Ti4C2BiSb in No. 187 by ML-DFT-r2SCAN → CIE L* 76
Ba21Sc3Mn14Au30 in No. 6 by ML-DFT-r2SCAN → CIE L* 76
Er2ReB6 in Pbam by ML-DFT-r2SCAN → CIE L* 70
MgV2Pd8 in C2/m by ML-DFT-r2SCAN → CIE L* 83
Nb6Zn3CoB6Ru15Rh5 in No. 6 by ML-DFT-r2SCAN → CIE L* 81
Nb10GaSb6 in No. 162 by ML-DFT-r2SCAN → CIE L* 78
Al4InAg9Pd in No. 107 by ML-DFT-r2SCAN → CIE L* 85
Y2Bi2Mn in No. 12 by ML-DFT-r2SCAN → CIE L* 72